Estimated by a model fitted to DFT

According to ML-estimated r2SCAN+rVV10, Fd-3m Lu2Ti2O7(110) on F-43m LiZnP(110) has a W<sub>sep</sub> of 0.66 J m-2.
At the ML-estimated r2SCAN+rVV10 level, Nb<sub>2</sub>GaC(0001) (P6<sub>3</sub>/mmc) on Yb(111) (Fm-3m) shows a W<sub>sep</sub> of 2.66 J m-2.